Surrogate-model predictions

I-4 ZnGa2Se4(100) on P4/nmm TmOI(001) | estimated r2SCAN+rVV10 | work of separation 0.15 J m⁻²
NaHF2(01-12)/BeSiN2(010) | estimated r2SCAN+rVV10 | work of separation 1.7 J m⁻²
cubic HfO2(111)/RbHoS2(0001) | estimated r2SCAN+rVV10 | work of separation 0.21 J m⁻²
YRh2(100)/Li2CeP2(0001) | estimated r2SCAN+rVV10 (remark: this method failed a lab check: work of separation) | work of separation 1.99 J m⁻²
Nb2AlC(0001)/monoclinic MoO2(100) | estimated r2SCAN+rVV10 | work of separation 3.29 J m⁻²
Fd-3m Ge(110) on R3m InSe(0001) | estimated r2SCAN+rVV10 | work of separation 0.26 J m⁻²
Im-3m W(111) on Pm-3m HfRu(111) | estimated r2SCAN+rVV10 | work of separation 6.97 J m⁻²
Pt(001) on Ta-ended TaN(0001) (tungsten carbide structure) | estimated r2SCAN+rVV10 (remark: this method has passed no lab check, and failed one on pairs that react) | work of separation 6.88 J m⁻²
Hf2Ge(211)/BeO(11-20) | estimated r2SCAN+rVV10 (remark: this method failed a lab check: work of separation) | work of separation 0.78 J m⁻²
Fm-3m YH2(111) on Im-3m K(111) | estimated r2SCAN+rVV10 | work of separation 0.4 J m⁻²
Fm-3m TaC(100) on P21/c LaVO4(001) | estimated r2SCAN+rVV10 (remark: this method failed a lab check: work of separation) | work of separation 1.48 J m⁻²
Ac(111)/ε-GaSe(0001) | estimated r2SCAN+rVV10 (remark: this method failed a lab check: work of separation) | work of separation 0.73 J m⁻²
TiAl(110)/ZnSnAs2(110) | estimated r2SCAN+rVV10 (remark: this method failed a lab check: work of separation) | work of separation 1.96 J m⁻²
PtSb(10-11)/Pd(110) | estimated r2SCAN+rVV10 | work of separation 3.32 J m⁻²
Pm-3m MgPd(110) on R-3m Sr2NI(10-14) | estimated r2SCAN+rVV10 (remark: this method failed a lab check: work of separation) | work of separation 0.95 J m⁻²
ScPtSb(110)/Si3Ge(112) [diamond structure (110)] | estimated r2SCAN+rVV10 | work of separation 2.04 J m⁻²